Machine-learning estimates, not calculations

diamond-cubic germanium, Bi-Cu pair (Bi_Ge–Cu_i)
functional: ML-predicted HSE06
binding energy (positive if they attract) (between neutral defects): -0.04 eV

cubic diamond (carbon), S-N pair (S_C–N_i)
functional: ML-HSE06
binding energy (positive if they attract) (between neutral defects): 3.67 eV

2H-molybdenum disulfide, Li-Sr pair (LiMo–SrMo)
functional: ML-HSE06
binding energy (positive if they attract) (Li_Mo(0) + Sr_Mo(0) → Li_Mo–Sr_Mo(0)): 2.08 eV

4H-silicon carbide (#186), Mg-Si pair (MgSi–SiC)
functional: ML-predicted HSE06
binding energy (positive if they attract) (between neutral defects): 1.42 eV